Machine-learning estimates, not calculations

F-43m GaAs(110) on C2/c GdNbO4(010) | ML-estimated r2SCAN+rVV10 | work of separation (WoS) 0.34 J m-2
RuAl(110)/Ta-terminated ε-TaN-type TaN(0001) stack | ML-estimated r2SCAN+rVV10 (remark: this method has passed no lab check, and failed one on pairs that react) | interfacial cleavage energy 5.43 J m-2
tetragonal Ba2ZnN2(001) on top of cubic InP(100) | ML-estimated r2SCAN+rVV10 | work of separation (WoS) 1.42 J m-2
Pca21 HfO2(110) on Ia-3 Ho2O3(110) | ML-estimated r2SCAN+rVV10 | work of separation (WoS) 3.2 J m-2
monoclinic La2SiO5(100) on top of cubic SrCl2(110) | ML-estimated r2SCAN+rVV10 | work of separation (WoS) 0.72 J m-2
hexagonal NbSe2(0001) on top of cubic YNiBi(110) | ML-estimated r2SCAN+rVV10 (remark: this method failed a lab check: work of separation) | work of separation (WoS) 1.2 J m-2
trigonal Ti2O(01-11) on top of orthorhombic Zr3AlN(001) | ML-estimated r2SCAN+rVV10 | work of separation (WoS) 2.82 J m-2
hexagonal Be(0001) on top of cubic KCl(110) | ML-estimated r2SCAN+rVV10 (remark: this method failed a lab check: work of separation) | work of separation (WoS) 0.33 J m-2
P21/c NdCuS2(001) on I41/amd GdVO4(100) | ML-estimated r2SCAN+rVV10 | work of separation (WoS) 0.87 J m-2
Imm2 Cu2SnTe3(010) on Fm-3m Ar(100) | ML-estimated r2SCAN+rVV10 (remark: this method failed a lab check: work of separation) | work of separation (WoS) 0.15 J m-2
Ta(110)/CoSi(001) stack | ML-estimated r2SCAN+rVV10 (remark: this method has passed no lab check, and failed one on pairs that react) | interfacial cleavage energy 4.6 J m-2
orthorhombic TaNi3(100) on top of hexagonal ZrNi3(0001) | ML-estimated r2SCAN+rVV10 | work of separation (WoS) 5 J m-2
orthorhombic Cu3Sn(021) on top of α-W(100) | ML-estimated r2SCAN+rVV10 | work of separation (WoS) 3.8 J m-2
hexagonal NiSb(10-10) on top of hexagonal ZrB2(11-20) | ML-estimated r2SCAN+rVV10 | work of separation (WoS) 2.08 J m-2
tetragonal TiGa3(001) on top of hexagonal Ti(0001) | ML-estimated r2SCAN+rVV10 | work of separation (WoS) 4.18 J m-2
P6/mmm BaAg5(10-10) on P-3m1 Ag2BaS2(0001) | ML-estimated r2SCAN+rVV10 (remark: this method failed a lab check: work of separation) | work of separation (WoS) 1.42 J m-2
I4/mcm Cr5B3(112) on R-3m As(0001) | ML-estimated r2SCAN+rVV10 | work of separation (WoS) 2.66 J m-2
Zr(0001)/ZrC(001) stack | ML-estimated r2SCAN+rVV10 (remark: this method has passed no lab check, and failed one on pairs that react) | interfacial cleavage energy 3.04 J m-2
monoclinic ZrTe3(10-1) on top of tetragonal MnPd(101) | ML-estimated r2SCAN+rVV10 | work of separation (WoS) 1.83 J m-2
tetragonal Mo2B(001) on top of tetragonal MgAs4(100) | ML-estimated r2SCAN+rVV10 (remark: this method failed a lab check: work of separation) | work of separation (WoS) 2.94 J m-2
α-Ge3N4(10-10) on top of tetragonal CaHCl(001) | ML-estimated r2SCAN+rVV10 | work of separation (WoS) 0.34 J m-2
Fd-3m Pd13Te3(111) on Fd-3m LuRh2(111) | ML-estimated r2SCAN+rVV10 | work of separation (WoS) 4.02 J m-2
Os(0001)/brookite-type TiO2(110) stack | ML-estimated r2SCAN+rVV10 (remark: this method failed a lab check: a work of adhesion's change between two substrates) | interfacial cleavage energy 1.31 J m-2
cubic LaRu2(100) on top of hexagonal ScB2(11-20) | ML-estimated r2SCAN+rVV10 | work of separation (WoS) 4.21 J m-2
K(110)/Pb-terminated PbTiO3(100) stack | ML-estimated r2SCAN+rVV10 (remark: this method failed a lab check: a work of adhesion's change between two substrates) | interfacial cleavage energy 0.53 J m-2
tetragonal Sn(100) on top of tetragonal Dy2O2Te(101) | ML-estimated r2SCAN+rVV10 (remark: this method failed a lab check: work of separation) | work of separation (WoS) 0.77 J m-2
P6/mmm YB2(11-20) on Cmce CoGe2(201) | ML-estimated r2SCAN+rVV10 | work of separation (WoS) 2.82 J m-2
β-Co(111) on top of cubic NbN(100) | ML-estimated r2SCAN+rVV10 | work of separation (WoS) 2.87 J m-2
TaN(10-10) [P-6m2] on top of cubic LiZn(100) | ML-estimated r2SCAN+rVV10 | work of separation (WoS) 1.56 J m-2
P63mc ZnO(10-10) on R-3m RbDyO2(10-11) | ML-estimated r2SCAN+rVV10 | work of separation (WoS) 0.72 J m-2
tetragonal Pt2Si(100) on top of orthorhombic Ba2PdF6(100) | ML-estimated r2SCAN+rVV10 (remark: this method failed a lab check: work of separation) | work of separation (WoS) 0.74 J m-2
hexagonal NiSb(10-11) on top of PbFCl-type LaSF(001) | ML-estimated r2SCAN+rVV10 (remark: this method failed a lab check: work of separation) | work of separation (WoS) 1.23 J m-2